Predictions of a model fitted to DFT (not calculations)

ML-r2SCAN meta-GGA run on Ag3Re2Mg2Li4(001) slab (P2/m) finished: electron work function = 3.3 eV
ML-r2SCAN meta-GGA run on P-gold monobromide finished: estimated bandgap = 2.0 eV
ML-r2SCAN meta-GGA run on AgMgEr (P-62m) finished: incompressibility = 64 GPa
an ML model of the study of a defect (r²SCAN, against HSE06's band edges) run on HfAg3NaTe4 (P-43m), H interstitial (remark: further charges may be stable) finished: formation energy of the defect with the Fermi level at mid-gap, under growth conditions that favour it = 1.7 eV
ML-r²SCAN+rVV10 run on rock-salt MgO(100) with a monoclinic Pb2O3(100) overlayer (remark: this method failed a lab check) finished: work of separation = 0.5 J m⁻²
ML-r²SCAN+rVV10 with HSE06 band edges run on WSe2 monolayer contacted by ZrSiS (remark: this method failed a lab check) finished: electron barrier height = 1.4 eV
ML-HSE06 hybrid DFT run on Cr5Mg8O16 (P-1) finished: estimated bandgap = 1.7 eV
ML-HSE06 hybrid DFT run on LiAgBi2S4 (Cc) finished: estimated bandgap = 1.5 eV